{"compound": "Pd4Ni3Mn", "space_group": "No. 189", "method": "ML-DFT-r2SCAN", "minimum unscreened plasma energy over polarizations [eV]": 4.66}
{"compound": "MgTaGe2As2", "space_group": "No. 99", "method": "ML-DFT-r2SCAN", "minimum unscreened plasma energy over polarizations [eV]": 1.72}
{"compound": "YAl4Zn3Pd16", "space_group": "I-4", "method": "ML-DFT-r2SCAN", "minimum unscreened plasma energy over polarizations [eV]": 3.72}
{"compound": "Sr9Mn4Sn3Os2O27", "space_group": "P-3m1", "method": "ML-r2SCAN+U", "minimum unscreened plasma energy over polarizations [eV]": 0.63}
{"compound": "Y3Zn4Rh2Au5", "space_group": "No. 166", "method": "ML-DFT-r2SCAN", "minimum unscreened plasma energy over polarizations [eV]": 3.37}
{"compound": "Rh2MgSn4", "space_group": "R-3m", "method": "ML-DFT-r2SCAN", "minimum unscreened plasma energy over polarizations [eV]": 3.24}
{"compound": "Sr6AgAl", "space_group": "No. 139", "method": "ML-DFT-r2SCAN", "minimum unscreened plasma energy over polarizations [eV]": 2.64}
{"compound": "CaNiCd2", "space_group": "No. 63", "method": "ML-DFT-r2SCAN", "minimum unscreened plasma energy over polarizations [eV]": 3.77}
{"compound": "Zr2AsSb", "space_group": "R3m", "method": "ML-DFT-r2SCAN", "minimum unscreened plasma energy over polarizations [eV]": 1.09}
{"compound": "Fe2Co5Cu5Pd5Pt3", "space_group": "No. 139", "method": "ML-DFT-r2SCAN", "minimum unscreened plasma energy over polarizations [eV]": 4.66}
{"compound": "Sc5Ni2Pt", "space_group": "No. 140", "method": "ML-DFT-r2SCAN", "minimum unscreened plasma energy over polarizations [eV]": 1.83}
{"compound": "Ba2Cu12In5", "space_group": "No. 166", "method": "ML-DFT-r2SCAN", "minimum unscreened plasma energy over polarizations [eV]": 3.29}
{"compound": "Mn3CN2", "space_group": "No. 164", "method": "ML-DFT-r2SCAN", "minimum unscreened plasma energy over polarizations [eV]": 2.91}
{"compound": "Zr3Ru2IrAl3", "space_group": "No. 189", "method": "ML-DFT-r2SCAN", "minimum unscreened plasma energy over polarizations [eV]": 2.83}
{"compound": "ScP", "space_group": "No. 194", "method": "ML-DFT-r2SCAN", "minimum unscreened plasma energy over polarizations [eV]": 1.92}
{"compound": "Ta4Mn8Al12In", "space_group": "No. 13", "method": "ML-DFT-r2SCAN", "minimum unscreened plasma energy over polarizations [eV]": 1.68}